Crystal, Space group, Case, Method, Remark, Result
Ge0.31Te0.45S0.24 glass, -, -, ML-r²SCAN+rVV10, a learned potential made the glass, energy of formation from the elements -0.1 eV per atom
Cs2LiGdI6, "Fm-3m, cubic", -, ML-DFT-HSE06, -, predicted bandgap energy 3.8 eV
Ti0.49Ta0.39Si0.07Ba0.05O2.145 glass, -, -, ML-r²SCAN+rVV10, a learned potential made the glass, mass density (ρ) 5.6 g/cm³
"ZrBaOxNy glass (Zr:Ba = 74:26, O:N = 79:21)", -, -, ML-r²SCAN+rVV10, a learned potential made the glass, mass density (ρ) 5.4 g/cm³
BaSrCuGe, "R3m, rhombohedral", -, ML-r²SCAN+rVV10, -, shear modulus of elasticity 9 GPa
KMgZrF7, "Cmcm, orthorhombic", -, ML-DFT-r2SCAN, -, predicted bandgap energy 7.0 eV
Ca23Zr4MoO32, P-1, -, ML-DFT-r2SCAN, -, predicted bandgap energy 0.7 eV
La2Gd6Sb12Pd5Au2, "P-4m2, tetragonal", -, ML-DFT-r2SCAN, -, average linear thermal expansion coefficient at room temperature 13 ppm/°C
Na3NiAt2O9, P-3m1, -, ML-r²SCAN+U, -, plasma energy 1.7 eV
Ge4As2Te7(0001)/Si(111) heterointerface, -, -, ML-r²SCAN+rVV10 with HSE06 band edges, -, hole barrier from Ge4As2Te7 into Si 0.6 eV
ThHf2N4, Pnma, -, "an ML model of a calculation of effective masses (r²SCAN on HSE06's structure, without spin-orbit coupling)", -, mean hole effective mass mh* 0.9 m_e
Ba2Fe2O5, "Ima2, orthorhombic", "(110) slab, from the bulk band edges", ML-DFT-HSE06, -, valence band maximum below the vacuum level 4.2 eV
matlockite-type CaHBr, -, -, ML-DFT-r2SCAN, -, optical dielectric constant calculated with r2SCAN 3.7
GaAl2Te3, "C2/m, monoclinic", (20-1) slab, ML-r²SCAN+rVV10, -, valence band maximum below the vacuum level 5.3 eV
SrY4S6, "Cmcm, orthorhombic", (130) slab, ML-DFT-r2SCAN, -, surface formation energy 0.6 J/m^2
YTh8Zr2Ni2C4N7, R3m, "neutral Th vacancy, Th-rich", ML-DFT-r2SCAN, -, formation energy 3.5 eV
W0.94La0.06O2.91 glass, -, -, ML-r²SCAN+rVV10, a learned potential made the glass, mass density (ρ) 5.4 g/cm³
amorphous Ge13Si6S81, -, -, ML-r²SCAN+rVV10, a learned potential made the glass, energy of formation from the elements -0.2 eV per atom
Fe(110)/LiF(110) interface, -, -, ML-r²SCAN+rVV10, this method failed a lab check, ideal work of separation 0.7 J/m^2
Co3Pd, "P4/nmm, tetragonal", -, ML-DFT-r2SCAN, -, formation energy from the elements 0.0 eV per atom
AuAs3Te4, "I4/mmm, tetragonal", (110) slab, ML-DFT-r2SCAN, -, E_vac − EF 4.6 eV
Sr2Hf7ZnCo49, "R-3m, rhombohedral", "cobalt–hafnium anti-site defect pair, charge: 0", ML-DFT-r2SCAN, -, formation energy of a pair of neighbouring anti-site defects 1.0 eV
Sc3Mg3Pt2Au, "P-62m, hexagonal", -, ML-DFT-r2SCAN, -, plasma energy 3.6 eV
a-Al0.9Si0.1N1.03 in contact with monolayer WS2, -, -, ML-r²SCAN with hybrid band edges, a learned potential made the glass; this method failed a lab check, CBO (Al0.9Si0.1N1.03 minus WS2) 1.1 eV
In4Se3S, P63mc, -, ML-DFT-r2SCAN, -, effective mass of holes 0.4 m_e
"interface of AlAs1−xPx (x = 0.125) with InxGa1−xAs (x = 0.875), (001) orientation, at the in-plane lattice constant of InP", -, -, ML-HSE06 with spin–orbit coupling, this method failed a lab check, hole barrier from AlAs0.875P0.125 into In0.875Ga0.125As -0.5 eV
CaMg2As2(0001) on Zr3AlN(010), -, -, ML-r²SCAN+rVV10, this method failed a lab check, ideal work of separation 2.1 J/m^2
C20H16N2O8, "P-1, triclinic", -, ML-r²SCAN+rVV10, -, conduction-band effective mass 6 m_e
GaAs/In0.6875Al0.3125P on GaAs(110), -, -, ML-HSE06 with spin–orbit coupling, this method failed a lab check, hole barrier from GaAs into In0.6875Al0.3125P 0.5 eV
Ag3Sn2Cu3P6, "I-43m, cubic", V_Ag, ML-DD-RSH-CAM, further charges may be stable, acceptor ionization energy (0/1-) 0.0 eV
"interface of Si1−xGex (x = 0.3125) with Si1−xGex (x = 0.21875), (001) orientation, at the in-plane lattice constant of Si0.40625Ge0.59375", -, -, ML-HSE06 with spin–orbit coupling, this method failed a lab check, electron barrier from Si0.6875Ge0.3125 into Si0.78125Ge0.21875 -0.1 eV
"interface of ZnxCd1−xSe (x = 0.4375) with AlxGa1−xSb (x = 0.375), (001) orientation, at the in-plane lattice constant of InP", -, -, ML-HSE06 with spin–orbit coupling, this method failed a lab check, electron barrier from Zn0.4375Cd0.5625Se into Al0.375Ga0.625Sb 0.8 eV